{"formula": "P63/mmc Zr(0001) on I4/mmm CaO2(001)", "xc": "ML-r2SCAN+rVV10 with HSE06 band edges", "remark": "this method failed a lab check", "n-SBH [eV]": 2.26}
{"formula": "K3Ce3US8", "sg": "R-3m", "xc": "ML-r2SCAN+rVV10", "CBM effective mass [m₀]": 7.2}
{"formula": "a-TeO2-WO3-HfO2 (molar ratio 52:41:7)", "xc": "ML-r2SCAN with HSE06's shift", "remark": "a learned potential made the glass; this method failed a lab check", "estimated Tauc gap [eV]": 3.68}
{"formula": "Ag2RhIr3 (01-12)", "sg": "R-3m", "xc": "ML-r²SCAN", "E_surf [J/m2]": 1.87}
{"formula": "Cu2Al2TeS3", "sg": "C2", "case": "boron atom occupying a sulfur lattice site (B_S)", "xc": "ML-DD-RSH-CAM", "remark": "further charges may be stable", "(-/0) charge transition level above the VBM [eV]": 1.20}
{"formula": "TiCuH9Ru2C10Cl2", "sg": "P-1", "xc": "ML-r2SCAN+rVV10", "formation energy per atom [eV/atom]": -0.25}
{"formula": "In0.3125Ga0.6875As/AlAs0.625Sb0.375 on GaSb(110)", "xc": "ML-HSE06 + spin-orbit coupling", "remark": "this method failed a lab check", "valence-band offset (In0.3125Ga0.6875As minus AlAs0.625Sb0.375) [eV]": 0.19}
{"formula": "Ba4Sc10Zn6O25", "sg": "Pca2_1", "xc": "ML-GW (G0W0@r2SCAN)", "estimated band gap Eg [eV]": 4.75}